Surrogate-model predictions

When a defect pair of a Nb-for-Hf substitution and a Nb-for-Hf substitution in m-hafnia is calculated with ML-estimated HSE06, the Eb (neutral pair from neutral constituents, isolated defects minus complex) is 0.13 eV.